Re (0001) bonded to fluorite-type SrF2 (111); ML-r²SCAN+rVV10 (remark: this method failed a lab check); contact angle θ 146 deg
Mo (110) bonded to pseudobrookite-type Ta3N5 (110); ML-r²SCAN+rVV10 (remark: this method failed a lab check); contact angle θ 102 deg
Fe(110) on La2SiO5(100) (X1 oxyorthosilicate structure); ML-r²SCAN+rVV10 (remark: this method failed a lab check); contact angle θ 122 deg
Sn (100) bonded to fluorite-type CaF2 (111); ML-r²SCAN+rVV10 (remark: this method failed a lab check); contact angle θ 121 deg
Rh (111) bonded to B-ended aluminium diboride-type HfB2 (0001); ML-r²SCAN+rVV10 (remark: this method failed a lab check); contact angle θ 14 deg
Hf (0001) bonded to trigonal boria-type B2O3 (01−11); ML-r²SCAN+rVV10 (remark: this method failed a lab check); contact angle θ 115 deg
Pb (111) bonded to antifluorite-type Na2O (110); ML-r²SCAN+rVV10 (remark: this method failed a lab check); contact angle θ 56 deg
Pb(001) on OsO2(110) (rutile structure); ML-r²SCAN+rVV10 (remark: this method failed a lab check); contact angle θ 0 deg
Ni (001) bonded to pseudobrookite-type Ta3N5 (110); ML-r²SCAN+rVV10 (remark: this method failed a lab check); contact angle θ 99 deg
Nb(110) on Ta-ended TaN(0001) (ε-TaN structure); ML-r²SCAN+rVV10 (remark: this method failed a lab check); contact angle θ 0 deg
CuPd (110) bonded to MgB-ended aluminium diboride-type MgB2 (10−14); ML-r²SCAN+rVV10 (remark: this method failed a lab check); contact angle θ 57 deg
Re (0001) bonded to trigonal boria-type B2O3 (01−11); ML-r²SCAN+rVV10 (remark: this method failed a lab check); contact angle θ 144 deg
Pb (111) bonded to TiO2 (100) (rutile type); ML-r²SCAN+rVV10 (remark: this method failed a lab check); contact angle θ 96 deg
Ru (0001) bonded to fluorite-type CaF2 (110); ML-r²SCAN+rVV10 (remark: this method failed a lab check); contact angle θ 145 deg
Pd (001) bonded to anti-anatase-type Mo2N (001); ML-r²SCAN+rVV10 (remark: this method failed a lab check); contact angle θ 37 deg
Re(0001) on LiGaO2(010) (β-NaFeO2 structure); ML-r²SCAN+rVV10 (remark: this method failed a lab check); contact angle θ 119 deg